Crystal  Space group  Functional  r2SCAN Eg w/o SOC [eV]
monoclinic AgGeTaO₅  P2₁/c  ML-r2SCAN meta-GGA  2.79
monoclinic In₈La₄Se₃S₆N₆  C2/m  ML-r2SCAN meta-GGA  1.30
YVWO7  Cmcm  ML-r2SCAN meta-GGA  3.17
monoclinic Ru₃Co(NH₃)₂(CN)₆  C2/c  ML-r2SCAN meta-GGA  1.02
monoclinic AgSbSeS  P2₁  ML-r2SCAN meta-GGA  1.14
monoclinic Bi₃PaCaK₂O₁₁  P2₁/m  ML-r2SCAN meta-GGA  0.51
monoclinic CdGeH₂F₈  C2/m  ML-r2SCAN meta-GGA  5.60
monoclinic InYGeO₅  C2/c  ML-r2SCAN meta-GGA  3.22